Machine-learning estimates for materials that may not exist

AlGa8Ta2Hf in P4mm | ML-r2SCAN meta-GGA | compression modulus 130 GPa
GaRh2 in P-62m | ML-r2SCAN meta-GGA | compression modulus 218 GPa